Estimated by a model fitted to DFT

| compound | functional | remark | work of separation [J m⁻²] |
|---|---|---|---|
| AgCuS(010) (Cmcm)/VFeSb(110) (F-43m) stack | ML-r2SCAN+rVV10 | - | 2.03 |
| Zr3AlN(010) (Cmcm)/PtSb(10-10) (P63/mmc) stack | ML-r2SCAN+rVV10 | - | 3.44 |
| MgCu2(111) (Fd-3m)/CoPt(001) (P4/mmm) stack | ML-r2SCAN+rVV10 | - | 3.53 |
| Sc2C(0001) (P-3m1)/AuSn4(001) (Ccce) stack | ML-r2SCAN+rVV10 | - | 2.41 |
| Ga(010) deposited on MgF2(101) | ML-r2SCAN+rVV10 | this method failed a lab check: a work of adhesion's change between two substrates | 0.4 |
| GeO2(100) (P42/mnm)/NdSe2(100) (P21/c) stack | ML-r2SCAN+rVV10 | - | 0.76 |
| P4mm BaTiO3(110) on P21/c Ca3WO6(10-1) | ML-r2SCAN+rVV10 | - | 2.3 |
| Sc3InN(111) (Pm-3m)/TmIn3(111) (Pm-3m) stack | ML-r2SCAN+rVV10 | - | 2.55 |